Machine-learning estimates (not calculations)

With ML-r2SCAN, we obtain for GeRu7Se8O8 (space group Imm2) an isochoric specific heat at 298 K of 0.327 J/(g K).
With ML-r²SCAN+rVV10 with HSE06 band edges, we obtain for the SrS(100)/trigonal SiO2(01-11) interface a conduction offset (film less substrate) of -1.74 eV.